Machine-learning estimates, not calculations

At the ML-estimated r²SCAN+rVV10 level, the MoS2(0001) (P63/mmc)/ZnSiAs2(101) (I-42d) interface shows a work of interfacial separation of 0.22 J/m2.